Task: estimate the ML-r2SCAN result for GdPt [Cmcm].
Answer: bulk modulus of elasticity 108 GPa

Q: What does ML-r2SCAN+rVV10 give for Ga$_{2}$Pt$_{3}$Se$_{5}$S$_{2}$ [R3m]?
A: The bulk modulus of elasticity is 38 GPa.

Task: estimate the ML-r2SCAN result for double perovskite Ca$_{2}$InNbO$_{6}$.
Answer: bulk modulus of elasticity 163 GPa

Q: What does ML-r2SCAN give for La$_{3}$Mg$_{2}$Co$_{3}$In [Amm2]?
A: The bulk modulus of elasticity is 53 GPa.

Q: What does ML-r2SCAN give for YSc$_{2}$Mg$_{6}$ [P6/mmm]?
A: The bulk modulus of elasticity is 44 GPa.

Task: estimate the ML-r2SCAN result for SrSc$_{2}$O$_{4}$ [C2/c].
Answer: bulk modulus of elasticity 133 GPa

Q: What does ML-r2SCAN give for Ca3PdCu2 [P4/mmm]?
A: The bulk modulus of elasticity is 46 GPa.

Q: What does ML-r2SCAN give for Ti3Co4Ga4 [Immm]?
A: The bulk modulus of elasticity is 145 GPa.

Task: estimate the ML-r2SCAN+U result for Mg2MnF8 [I-42m].
Answer: bulk modulus of elasticity 89 GPa

Task: estimate the ML-r2SCAN result for ScRhPdZn [F$\bar{4}$3m].
Answer: bulk modulus of elasticity 155 GPa

Task: estimate the ML-r2SCAN result for SmCa$_{2}$As$_{20}$ [Fd$\bar{3}$m].
Answer: bulk modulus of elasticity 51 GPa

Task: estimate the ML-r2SCAN result for Nd$_{2}$TiO$_{5}$ [Pnma].
Answer: bulk modulus of elasticity 137 GPa